Estimated by a model fitted to DFT

α-quartz SiO2 (P3221), Te on O's site next to interstitial Cu | estimated HSE (remark: shallow levels aren't counted) | trap level Et − Ev (+2/+1): 1.25 eV
zincblende gallium arsenide (F4̄3m, No. 216), interstitial Cr atom complexed with C incorporated on the As sublattice | ML-estimated HSE | pair binding energy (neutral pair from neutral constituents, positive if bound): 1.54 eV
monoclinic hafnium oxide, missing O atom complexed with Fe incorporated on the Hf sublattice | ML-predicted HSE (remark: shallow levels aren't counted) | trap depth Ec − Et (+2/+1): 5.05 eV
disilicon dinitride oxide (Cmc2₁, No. 36), N-on-O antisite defect complexed with La incorporated on the Si sublattice | surrogate HSE (remark: shallow levels aren't counted) | trap depth Ec − Et (+1/0): 5.33 eV
2H-WSe2 (P63/mmc), Al on W's site next to Re on W's site | ML-HSE | pair binding energy (p-type limit, EF = Ev, positive if bound): 0.28 eV
zircon-type hafnium silicate, S incorporated on the O sublattice complexed with Cd incorporated on the Hf sublattice | ML-predicted HSE | pair binding energy (p-type limit, EF = Ev, positive if bound): 3.23 eV
zincblende SiGe (F4̄3m, No. 216), Sb incorporated on the Si sublattice complexed with Mn incorporated on the Si sublattice, ordered alloy | ML-predicted HSE | pair binding energy ((Mn(Si)-Sb(Si))⁰ from Mn(Si)⁻¹ + Sb(Si)⁺¹, positive if bound): 0.36 eV
IGZO (P2/m, No. 10), Zn-on-Ga antisite defect complexed with Y incorporated on the In sublattice, ordered alloy | ML-predicted HSE | pair binding energy ((Y(In)-Zn(Ga))⁻¹ from Y(In)⁰ + Zn(Ga)⁻¹, positive if bound): 0.02 eV